# Predictions of a model fitted to DFT (not simulated directly)

ML-GGA-PBEsol gives the (001) surface of Nb2V2C3 (C2/m) an E_vac − EF of 3.81 eV.
ML-r2SCAN with HSE06's shift predicts that Zn-P-W-O glass (cation ratio Zn:P:W = 54:23:23) (remark: a learned potential made the glass; this method failed a lab check) has an estimated E_Tauc of 4.37 eV.
ML-r2SCAN with HSE06's shift predicts that amorphous Si55Ti18Sc15Ba12 oxide (remark: a learned potential made the glass; this method failed a lab check) has an estimated E_Tauc of 4.69 eV.
ML-r²SCAN predicts that monoclinic lutetium manganese gallium nitride (LuMnGaN) (Cm, #8) has a plasma frequency ωp of 2.57 eV.
ML-r²SCAN gives the B impurity in Ti at T = 650 K a GB segregation free energy of -0.37 eV.
ML-r2SCAN with HSE06 band edges predicts that Ba on AlGaN2(10-10) (remark: this method failed a lab check) has an n-SBH of 1.71 eV.
ML-GGA-PBEsol predicts that tetragonal Ta₂Bi₃Te₆Mo₄ (P4mm, #99) has a modulus of elasticity in shear of 27.8 GPa.
ML-HSE06 predicts that C26H32N4O8Zn (P-1) has an electronic dielectric constant of 2.77.
ML-r2SCAN+rVV10 with HSE06 band edges predicts that Se substituting for Te in tetragonal copper niobium vanadium telluride (Cu₆NbVTe₈) (P-42m, #111) (remark: further charges may be stable) has a (0/1-) level relative to the valence band maximum of 1.35 eV.
an ML model of a dielectric-dependent hybrid with spin–orbit coupling predicts that β-Al1.25Ga0.75O3/β-Ga2O3 on β-Al0.5In0.25Ga1.25O3(010) (remark: this method failed a lab check) has a conduction band discontinuity ΔEc (positive if higher in β-Ga₂O₃) of -1.27 eV.
ML-r²SCAN predicts that Ti and Si on each other's sites in Ti3Si (Pm-3n) (charge: 0) has a ΔE for site exchange of a nearby atom pair of 1.74 eV.
ML-r2SCAN+rVV10 with HSE06 band edges predicts that the NiSi₂(111)/single-layer BiOI junction (remark: this method failed a lab check) has an n-SBH of -0.25 eV.
ML-r2SCAN with HSE06 band edges gives a missing Mg atom in monoclinic lanthanum magnesium platinum selenide (La₂MgPtSe₆) (P2₁/c, #14) (optimal growth conditions for forming the defect) (remark: further charges may be stable) an E_form (EF at midgap) of 0.91 eV.
ML-HSEsol gives rhombohedral La₃SrSbSe₄ (R3, #146) a formation energy from the elements of -2.08 eV/atom.
ML-r2SCAN with HSE06's shift predicts that germanium-selenium-sulfur glass (43 at.% Ge, 41 at.% Se and 16 at.% S) (remark: a learned potential made the glass; this method failed a lab check) has an estimated E_Tauc of 1.26 eV.
ML-r2SCAN+rVV10 with HSE06 band edges predicts that Cr(100) [Im-3m] deposited on La₂Zr₂O₇(110) [Fd-3m] (remark: this method failed a lab check) has an n-SBH of 1.45 eV.
ML-r2SCAN+rVV10 gives monoclinic palladium platinum selenide (PdPtSe₄) (C2/m, #12) a plasma frequency ωp of 2.60 eV.
ML-r²SCAN predicts that non-crystalline cobalt-hafnium-boron (69 at.% Co, 7 at.% Hf and 24 at.% B) (remark: a learned potential made the glass) has a dens. of 9.15 g/cm^3.
ML-HSE06 gives CaBi (C2/m) an estimated band-gap energy of 0.00 eV.
ML-r²SCAN gives monoclinic intermetallic AlCu₂Pt₈ (C2/m, #12) an estimated band-gap energy of 0.00 eV.
ML-r2SCAN with HSE06 band edges gives Cl on O's site in ZrO2 (Pbca) (in the growth that favours it most) (remark: further charges may be stable) an E_form (EF at midgap) of 0.66 eV.
ML-r²SCAN gives Ca8Ti3Au2 (Cmmm) a plasma frequency ωp of 1.70 eV.
ML-r2SCAN+rVV10 gives Si-doped PbO glass (22 cation % Si) (remark: a learned potential made the glass) a Young's modulus E of 34.4 GPa.
ML-r²SCAN predicts that Mn8FeC7N16 (I-4) has an estimated band-gap energy of 0.23 eV.
ML-HSE06 with spin–orbit coupling gives GaAs/Al0.25Ga0.75As0.5Sb0.5 on Ge(001) (remark: this method failed a lab check) a conduction band discontinuity ΔEc (positive if higher in Al₀.₂₅Ga₀.₇₅As₀.₅Sb₀.₅) of 0.34 eV.
ML-RPBE gives the (221) face of tetragonal titanium iron antimonide (TiFeSb₄) (P4/nbm, #125) an E_ads(C) from RPBE of 2.96 eV.
ML-r2SCAN+rVV10 predicts that Au(001)/YVO₄(110) (zircon type) (remark: this method failed a lab check) has a reversible work per unit area to separate the interface into two free surfaces of 0.54 J m-2.
ML-r²SCAN predicts that Zn2Ta2O7 (P-1) has a modulus of elasticity in shear of 50 GPa.
ML-r²SCAN predicts that monoclinic HfSrGe₂O₇ (C2, #5) has a compression modulus of 126 GPa.
ML-r2SCAN+rVV10 predicts that Ba7TlBr5Cl12 (C2/c) (temperature: 300) has an isotope-pure κph at T = 300 K, averaged over directions (BTE, r2SCAN) of 0.58 W/(m K).
ML-r2SCAN with HSE06 band edges gives NbH2 on 6H-SiC(0001) (remark: this method failed a lab check) an n-SBH of 0.39 eV.
ML-r2SCAN+U and HSE06 predicts that tetragonal cesium potassium nickel fluoride (Cs₂KNiF₆) (I4/mmm, #139) has a low-frequency dielectric constant of 6.16.